# Learned estimates of DFT results for real and hypothetical materials (not simulated directly)

[ML-r²SCAN+rVV10] glassy In₂O₃-Ga₂O₃-ZnO (43.1 mol% Ga₂O₃ and 3.9 mol% ZnO, balance In₂O₃) (remark: a learned potential made the glass): density = 6.2 g/cm³
[ML-DFT (r2SCAN)] TaBaF₇ in P2₁/c: mean electron mass = 28 m_e
[ML-DFT (r2SCAN)] Ag₆W₂Y in Immm: energy of formation = 0.1 eV/atom
[ML-r²SCAN+rVV10] monolayer WSi2N4 on V(110): unrelaxed work of separation = 1.1 J/m²
[ML-r²SCAN+D3] glassy S₃₁Sb₂₈Se₂₁Ga₁₀Te₁₀ (remark: a learned potential made the glass): formation energy = -0.3 eV/atom
[ML-DFT (r2SCAN)] Ru4ZnAl5 in P4/mmm: bulk modulus = 186 GPa
[ML-r²SCAN+rVV10 with HSE06 band edges] Pnma SrGd2O4(001) on I-42d SiO2(001) (remark: 4f levels left out): valence offset (film less substrate) = 2.2 eV
[ML-hybrid DFT (HSE06)] CrLaF₆ in P3m1: predicted band gap = 5.8 eV
[ML-DFT (r2SCAN)] SrTi3In5Ga3Co4 in Cmme, (103) surface: work function = 3.9 eV
[ML-r²SCAN+rVV10] P63/mmc MoTe2(0001) on Cmcm InPO4(010), fit 2 (remark: this method failed a lab check): work of separation = 0.3 J/m²
[ML-r²SCAN+rVV10] La₄GeP₂ in I-42d: energy of formation = -1.4 eV/atom
[ML-r²SCAN+rVV10 with HSE06 band edges] trigonal Li₂CeP₂(0001) grown on cubic CdTe(100): valence offset (film less substrate) = -0.3 eV